# Learned estimates of DFT results (not simulated directly)

| Compound | Space group | Case | Functional | Remark | Donor level (+/0) above E<sub>v</sub> [eV] |
|---|---|---|---|---|---|
| BiIn3S4 | Cc | Ni on Bi's site | ML-hybrid DFT (HSE06) | further charges may be stable | 0.97 |
| CsRaAs | F-43m, #216 | native Ra interstitial (Ra<sub>i</sub>) | ML-r2SCAN with HSE06 band edges | further charges may be stable | 1.20 |
| Ba<sub>2</sub>InGaO<sub>5</sub> | Imma, #74 | F dopant on an O site (F<sub>O</sub>) | ML-hybrid DFT (HSE06) | further charges may be stable | 2.89 |
| Ba<sub>3</sub>Ta<sub>2</sub>WO<sub>11</sub> | C2/c, #15 | N dopant on an O site (N<sub>O</sub>) | ML-hybrid DFT (HSE06) | further charges may be stable | 1.63 |
| KNaLaNbO5 | P4/nmm | Pm on Na's site | ML-r2SCAN with HSE06 band edges | further charges may be stable; 4f levels left out | 4.58 |
| Sr<sub>4</sub>P<sub>6</sub>O<sub>19</sub> | P-1, #2 | vacant O site (Va<sub>O</sub>) | ML-DD-RSH-CAM | further charges may be stable | 4.58 |
| C<sub>3</sub>H<sub>6</sub>N<sub>4</sub>O | P2<sub>1</sub>/c, #14 | native O interstitial (O<sub>i</sub>) | ML-hybrid DFT (HSE06) | further charges may be stable | 0.78 |
| ordered Ga<sub>0.25</sub>Al<sub>0.75</sub>N | P-43m, #215 | Fe dopant on a Ga site (Fe<sub>Ga</sub>) | ML-r2SCAN with HSE06 band edges | further charges may be stable | 0.84 |
| IrSb2 | P21/c | Zr on Sb's site | ML-hybrid DFT (HSE06) | further charges may be stable | 0.17 |
| ordered W<sub>0.5</sub>Mo<sub>0.5</sub>S<sub>2</sub> | Cmm2, #35 | Li in an interstitial position (Li<sub>i</sub>) | ML-DD-RSH-CAM | further charges may be stable | 1.38 |
| Mg2SnO4 | Cmmm | Sn on Mg's site | ML-hybrid DFT (HSE06) | further charges may be stable | 3.71 |
| Bi<sub>2</sub>Se<sub>2</sub>S | Pnma, #62 | Cl dopant on a Se site (Cl<sub>Se</sub>) | ML-hybrid DFT (HSE06) | further charges may be stable | 1.58 |
| PtSnSe | Pca2<sub>1</sub>, #29 | Cl dopant on a Se site (Cl<sub>Se</sub>) | ML-hybrid DFT (HSE06) | further charges may be stable | 0.60 |
| SrSn5Te6 | C2/m | Te on Sr's site | ML-hybrid DFT (HSE06) | further charges may be stable | 0.10 |
| V<sub>2</sub>O<sub>3</sub>(TeO<sub>4</sub>)<sub>2</sub> | C2/c, #15 | Mo dopant on a vanadium site (Mo<sub>V</sub>) | ML-hybrid DFT (HSE06) | further charges may be stable | 2.52 |
| ZnGeAs<sub>2</sub> (zinc germanium diarsenide) | I-42d, #122 | Ni dopant on a Zn site (Ni<sub>Zn</sub>) | ML-hybrid DFT (HSE06) | further charges may be stable | 0.01 |
| SrAcIn<sub>3</sub>O<sub>7</sub> | Cmm2, #35 | vacant O site (Va<sub>O</sub>) | ML-r2SCAN with HSE06 band edges | further charges may be stable | 2.55 |
| Sr2CuGaO3S | P4/nmm | N on O's site | ML-r2SCAN with HSE06 band edges | further charges may be stable | 0.04 |
| Ba<sub>6</sub>SnPa<sub>4</sub>O<sub>18</sub> | R-3m, #166 | F dopant on an O site (F<sub>O</sub>) | ML-r2SCAN with HSE06 band edges | further charges may be stable | 3.96 |
| CuZn<sub>2</sub>InS<sub>4</sub> | I-42m, #121 | Cr dopant on a Cu site (Cr<sub>Cu</sub>) | ML-r2SCAN with HSE06 band edges | further charges may be stable | 1.41 |
| MgCdGe2O6 | C2/m | Mg vacancy | ML-r2SCAN with HSE06 band edges | further charges may be stable | 1.08 |
| Ca<sub>2</sub>Tb<sub>2</sub>SiO<sub>7</sub> | Fddd, #70 | vacant Si site (Va<sub>Si</sub>) | ML-hybrid DFT (HSE06) | further charges may be stable; 4f levels left out | 1.60 |
| Bi3IrO6 | R-3 | O vacancy | ML-r2SCAN with HSE06 band edges | further charges may be stable | 0.77 |
| Rb<sub>2</sub>GeO<sub>3</sub> | Cmc2<sub>1</sub>, #36 | native O interstitial (O<sub>i</sub>) | ML-r2SCAN with HSE06 band edges | further charges may be stable | 0.84 |